Estimates for ideal, clean interfaces

- Im-3m W(110) on P6/mmm MgB2(10-10): estimated r²SCAN+rVV10 ideal work of separation 5.33 J/m^2
- CaZrO<sub>3</sub>(001) grown on NaInS<sub>2</sub>(10-14): estimated r²SCAN+rVV10 ideal work of separation 0.67 J/m^2
- β-gallia-structured Ga<sub>2</sub>O<sub>3</sub>(010)–Al(111) interface: estimated r²SCAN+rVV10 (remark: this method failed a lab check: a work of adhesion's change between two substrates) ideal work of separation 2.19 J/m^2
- WS<sub>2</sub>(0001) grown on SrCaSi(001): estimated r²SCAN+rVV10 ideal work of separation 0.75 J/m^2
- P63/mcm Hf5Ge3(0001) on Pmn21 Ag3AsS4(010): estimated r²SCAN+rVV10 (remark: this method failed a lab check: work of separation) ideal work of separation 3.72 J/m^2
- NiGe(001) grown on ZrGe<sub>2</sub>(021): estimated r²SCAN+rVV10 ideal work of separation 1.92 J/m^2
- layered boron nitride-structured BN(0001)–Be(0001) interface: estimated r²SCAN+rVV10 (remark: this method failed its lab check) ideal work of separation 0.31 J/m^2
- W<sub>2</sub>C(101)–Ce(111) interface: estimated r²SCAN+rVV10 (remark: this method has passed no lab check, and failed one on pairs that react) ideal work of separation 3.98 J/m^2
- P63/mcm Hf5Ge3(10-10) on I4/mmm Sr2TiO4(001): estimated r²SCAN+rVV10 (remark: this method failed a lab check: work of separation) ideal work of separation 1.99 J/m^2
- Pd<sub>4</sub>Se(100) grown on LaPb<sub>3</sub>(100): estimated r²SCAN+rVV10 ideal work of separation 2.94 J/m^2
- NdPt<sub>2</sub>(110) grown on Bi<sub>2</sub>SiO<sub>5</sub>(100): estimated r²SCAN+rVV10 (remark: this method failed a lab check: work of separation) ideal work of separation 2.45 J/m^2
- I41/amd Sn(110) on F-43m InP(110): estimated r²SCAN+rVV10 (remark: this method failed a lab check: work of separation) ideal work of separation 0.86 J/m^2
- I4/mcm CuAl2(110) on Pmmn RuB2(001): estimated r²SCAN+rVV10 ideal work of separation 3.75 J/m^2
- TaP(101) grown on Au(100): estimated r²SCAN+rVV10 ideal work of separation 2.8 J/m^2
- Hf(10-11) grown on AgAlTe<sub>2</sub>(103): estimated r²SCAN+rVV10 (remark: this method failed a lab check: work of separation) ideal work of separation 2.33 J/m^2
- Fm-3m PaAs(100) on Cmcm CaAg(001): estimated r²SCAN+rVV10 ideal work of separation 1.4 J/m^2
- P4/mmm SrNb4O6(001) on Pm-3m HfRu(100): estimated r²SCAN+rVV10 ideal work of separation 2.36 J/m^2
- Ni<sub>2</sub>B(101) grown on HfN(100): estimated r²SCAN+rVV10 ideal work of separation 3.61 J/m^2
- NbBO<sub>4</sub>(100) grown on YCuS<sub>2</sub>(100): estimated r²SCAN+rVV10 ideal work of separation 0.49 J/m^2
- LaCd(111) grown on LaRu<sub>2</sub>(111): estimated r²SCAN+rVV10 ideal work of separation 2.98 J/m^2
- HoTl(110) grown on TiPtGe(110): estimated r²SCAN+rVV10 (remark: this method failed a lab check: work of separation) ideal work of separation 2.78 J/m^2
- VB(010) grown on CoGa(110): estimated r²SCAN+rVV10 ideal work of separation 4.27 J/m^2
- LaSn<sub>3</sub>(100) grown on SrCaGe(100): estimated r²SCAN+rVV10 (remark: this method failed a lab check: work of separation) ideal work of separation 1.13 J/m^2
- SrO(001)–Al<sub>3</sub>Sc(111) interface: estimated r²SCAN+rVV10 (remark: this method failed a lab check: a work of adhesion's change between two substrates) ideal work of separation 0.79 J/m^2